Estimated by a model fitted to DFT

Formula  Symmetry  Case  Method  Remark  Result
polar orthorhombic HfO2  Pca21  complex of the Sn-on-Hf substitution and the Hf vacancy at nearest-neighbour separation  estimated HSE06  shallow levels aren't counted  ε(-1/-2) above the valence band maximum 1.84 eV
HfZrO4  Pc  Ca_Hf-Na_Zr pair, an ordered alloy  ML-predicted HSE06  shallow levels aren't counted  transition level above valence band (-1/-3) 1.53 eV
β-Ga2O3  -  complex of an interstitial Be atom and a single Re atom replacing Ga at nearest-neighbour separation  ML-predicted HSE06  shallow levels aren't counted  energy of the +5/+4 transition above the valence band top 1.08 eV
hexagonal GaN  -  S_N-O_i complex  ML-HSE06  shallow levels aren't counted  +1/-1 level, VBM-referenced 2 eV
α-Al2O3  R-3c  O on Al's site next to Y on Al's site  estimated HSE06  shallow levels aren't counted  location of ε(-4/-5) above the valence band edge 7.55 eV
β-Si3N4  P63/m  Si at a N site beside substitutional As on the N sublattice  ML-predicted HSE06  shallow levels aren't counted  +2/+1 ionization level above the VBM 0.9 eV
bixbyite Y2O3  -  iron interstitial next to a sodium atom at an interstitial site  ML-estimated HSE06  shallow levels aren't counted  ε(+2/+1) above the valence band maximum 3.43 eV
low quartz (SiO2)  -  C substituting for O paired with O substituting for Si  ML-predicted HSE06  shallow levels aren't counted  energy of the -1/-2 transition above the valence band top 6.2 eV